ML-r²SCAN+rVV10 predicts that In(101) bonded to MoO2(100) (remark: this method failed a lab check) has a wetting angle θ of 30 °. ML-r²SCAN+rVV10 gives Ir(001) bonded to Ga-ended Ti2GaC(0001) (remark: this method failed a lab check) a wetting angle θ of 61 °. ML-r²SCAN+rVV10 predicts that TiAl(101) bonded to SrO(001) (remark: this method failed a lab check) has a wetting angle θ of 119 °. ML-r²SCAN+rVV10 predicts that Bi(0001) bonded to La2SiO5(−101) (remark: this method failed a lab check) has a wetting angle θ of 82 °. ML-r²SCAN+rVV10 predicts that TiN(001) on BaO(110) (rock salt structure) (remark: this method failed a lab check) has a wetting angle θ of 110 °. ML-r²SCAN+rVV10 gives Tl(0001) bonded to C49-type TiSi2(010) (remark: this method failed a lab check) a wetting angle θ of 0 °. ML-r²SCAN+rVV10 predicts that Y(0001) bonded to W2C(101) (remark: this method failed a lab check) has a wetting angle θ of 0 °. ML-r²SCAN+rVV10 predicts that Al(111) bonded to LaGaO3(010) (remark: this method failed a lab check) has a wetting angle θ of 7 °. ML-r²SCAN+rVV10 predicts that Pd(111) bonded to NaTaO3(001) (remark: this method failed a lab check) has a wetting angle θ of 118 °. ML-r²SCAN+rVV10 gives Ni(001) bonded to Ti2N(101) (remark: this method failed a lab check) a wetting angle θ of 71 °. ML-r²SCAN+rVV10 gives NiAl(110) on CaF2(111) (fluorite structure) (remark: this method failed a lab check) a wetting angle θ of 141 °. ML-r²SCAN+rVV10 predicts that AgMg(110) bonded to Ti-ended Ti2SnC(0001) (remark: this method failed a lab check) has a wetting angle θ of 0 °.